Calculated results with some random noise added

{"compound": "Si", "system": "pair made of a substitutional Zn atom and interstitial C", "method": "approximate HSE06", "remark": "Zn_Si–C_i can rearrange into a lower defect", "binding energy of the complex for (Zn_Si-Cᵢ)′ from Zn_Si′ + Cᵢ× (energy released on pairing) [eV]": 1.46}
{"compound": "A-La₂O₃", "system": "pair made of Sr replacing La and an O vacancy defect", "method": "approximate HSE06", "binding energy of the complex for neutral defects (energy released on pairing) [eV]": 4.51}
{"compound": "α-quartz SiO₂", "space_group": "P3₂21", "system": "pair made of B replacing Si and N replacing O", "method": "approximate HSE06", "binding energy of the complex for (B_Si-N_O)′′ from B_Si′ + N_O′ (energy released on pairing) [eV]": -1.94}
{"compound": "4H-SiC", "system": "pair made of As replacing Si and interstitial O", "method": "approximate HSE06", "(1+/1−) defect level above the top of the valence band [eV]": 2.32}
{"compound": "HfZrO₄", "space_group": "Pc", "system": "pair made of Al replacing Hf and Ta replacing Hf, chemically ordered alloy", "method": "approximate HSE06", "(0/1−) defect level above the top of the valence band [eV]": 4.78}
{"compound": "Y₃Al₅O₁₂", "space_group": "Ia3̄d", "system": "Br diffusing interstitially, garnet, charge state +1", "method": "approximate r2SCAN", "3D migration barrier [eV]": 0.98}
{"compound": "zinc-blende GaAs", "space_group": "F-43m", "system": "Ga on As's site next to interstitial H", "method": "approximate HSE06", "binding energy of the complex for neutral defects (energy released on pairing) [eV]": 1.91}
{"compound": "wurtzite GaN", "space_group": "P63mc", "system": "As on N's site next to a vacancy of N", "method": "approximate HSE06", "binding energy of the complex for EF at midgap (energy released on pairing) [eV]": 0.39}
{"compound": "β-Ga₂O₃", "system": "pair made of Ca replacing Ga and F replacing O", "method": "approximate HSE06", "binding energy of the complex for EF at the CBM (energy released on pairing) [eV]": 1.06}
{"compound": "Al₂O₃", "space_group": "R3̄c", "system": "Pd diffusing interstitially, corundum, charge state 0", "method": "approximate r2SCAN", "migration energy in the (0 0 1) plane [eV]": 1.35}
{"compound": "BN", "space_group": "F4̄3m", "system": "vacancy-assisted diffusion of substitutional Ga on B sites, zinc-blende, charge state -3", "method": "approximate r2SCAN", "3D migration barrier [eV]": 3.25}
{"compound": "monoclinic HfO₂", "system": "pair made of Si replacing Hf and W replacing Hf", "method": "approximate HSE06", "remark": "some electrons of Si_Hf–W_Hf(-3) may be the host's own", "(2−/3−) defect level above the top of the valence band [eV]": 5.51}
{"compound": "ZnSe", "system": "B diffusing interstitially, charge state +1", "method": "approximate r2SCAN", "3D migration barrier [eV]": 0.54}
{"compound": "bixbyite In2O3", "space_group": "Ia-3", "system": "Ga on In's site next to Si on In's site", "method": "approximate HSE06", "binding energy of the complex for neutral defects (energy released on pairing) [eV]": 0.25}
{"compound": "AlN", "system": "pair made of C replacing N and Si replacing Al", "method": "approximate HSE06", "binding energy of the complex for (C_N-Si_Al)•• from C_N• + Si_Al• (energy released on pairing) [eV]": 0.07}
{"compound": "CdTe", "system": "pair made of Ga replacing Cd and a Cd vacancy defect", "method": "approximate HSE06", "binding energy of the complex for (Ga_Cd-Vac_Cd)• from Ga_Cd• + Vac_Cd× (energy released on pairing) [eV]": 0.27}